Estimates, from a fitted model

# ML-estimated E_g [eV]
Ga$_{0.3}$Co$_{0.7}$CuS$_2$ 0.75
TeP2H2O6 3.95
Bi$_3$Fe$_2$K$_3$Br$_4$Cl$_{12}$ 2.23
VZn$_2$Bi$_{0.4}$B$_{0.6}$O$_6$ 2.71
Pd$_2$Yb$_2$O$_7$ 1.58
Li$_2$GeSO$_6$ [No. 146] 6.33
Rb$_{0.1}$K$_{2.9}$Ga$_3$Ge$_7$Se$_{20}$ 2.33
Ti$_2$Ge$_9$Tl$_6$Fe$_3$S$_{28}$ 1.77
CuSc0.78Fe0.22O2 2.86
SrKBr$_3$ 6.21
Li2In2SiO6 4.64
Cd$_9$Cs$_3$Sb$_7$ 0.47
ScNaGeO$_4$ 5.26
LaCuClO2 2.15
FeH$_3$ 2.78
AgY$_{0.08}$Bi$_{1.92}$F$_{12}$ 2.42
MnHo$_2$NaO$_7$ 1.70
GdAl$_3$Se$_6$ 2.44
Na0.9Cs2.1Fe5O9 2.18
Rb$_3$Ge$_3$TeI$_{13}$ 1.60
CaCsSiO$_3$F 7.08
K$_3$SeH 3.53
In$_{0.9}$Ga$_{0.1}$P 1.48
BN$_{0.98}$S$_{0.02}$ 5.77